# A fitted model's guesses for real and hypothetical materials (not first-principles results)

ThAl2Ge2 (P-3m1) by ML-r2SCAN -> dip reflectance 45.7 %
Rh4CuTa3 (P4/mmm) by ML-r2SCAN -> dip reflectance 52.1 %
Sc6NiSb2 (P-62m) by ML-r2SCAN -> dip reflectance 37.2 %
ScZnGe2 (I4/mmm) by ML-r2SCAN -> dip reflectance 54.1 %
Ga4Si2Ni3Ru5 (Pm) by ML-r2SCAN -> dip reflectance 44.3 %
Cu5AgAl2 (Pbam) by ML-r2SCAN -> dip reflectance 44.5 %
V2AlN (R-3m) by ML-r2SCAN -> dip reflectance 48.2 %
La2MnPdN (P4/mmm) by ML-r2SCAN -> dip reflectance 40.1 %
FeInIrS5 (P3m1) by ML-r2SCAN+rVV10 -> dip reflectance 30.9 %
Co6C3OY2 (C2/m) by ML-r2SCAN -> dip reflectance 43.3 %
Zn5CuIn2 (Pbam) by ML-r2SCAN -> dip reflectance 78.0 %
WRhRuPt (P21/m) by ML-r2SCAN -> dip reflectance 63.1 %